At the ML-r2SCAN+rVV10 with HSE06 band edges level, monolayer Bi2Te3 on NbN(100) (remark: this method failed a lab check) shows an n-type Schottky barrier of -0.89 eV.
At the ML-r2SCAN+rVV10 level, melt-quenched amorphous TiO2–HfO2–SrO–SiO2 (64 mol% TiO2, 22 mol% HfO2, 9 mol% SrO, 5 mol% SiO2) (remark: a learned potential made the glass) shows a density of 5.18 g/cm^3.
According to ML-HSE06 hybrid DFT, interstitial H in C (Fd-3m) (remark: further charges may be stable) has a transition level ε(0/-) measured from the VBM of 3.51 eV.
According to ML-r2SCAN meta-GGA, Zr3ScPb2NO8 (No. 14) has a bulk modulus B of 117 GPa.
According to ML-r2SCAN meta-GGA, Ti3Ag2In (Cmmm) has a modulus of elasticity in shear of 50 GPa.
According to ML-r2SCAN+rVV10, HfIr3(110)/Mg3Sb2(0001) (remark: this method failed a lab check) has a work of interfacial separation of 3.22 J/m^2.
According to ML-HSE06 + SOC, AlP/MgS on CdS0.6875Se0.3125(001) (remark: this method failed a lab check) has a CBO (MgS relative to AlP) of 0.75 eV.
According to ML-r2SCAN meta-GGA, Dy2V4Co3Si6 (No. 99) has a modulus of elasticity in shear of 102 GPa.
According to ML-r2SCAN meta-GGA, a neutral Mg vacancy in BaSr6Mg (Amm2) (Mg-rich) has a defect formation enthalpy ΔH_f of 0.37 eV.
According to ML-r2SCAN+rVV10 with HSE06 band edges, Fm-3m LiBr(100) on R-3c Ga2O3(0001) has a VBO (LiBr relative to Ga2O3) of 1.00 eV.
According to ML-r2SCAN+rVV10, LiWFTl (No. 216) has a bulk modulus B of 85 GPa.
At the ML-BEEF-vdW, on RPBE's structures level, a (110)-oriented CoNi10Bi6PdS10 surface (No. 199) shows a ΔE_ads of O* (DFT, BEEF-vdW) of 0.62 eV.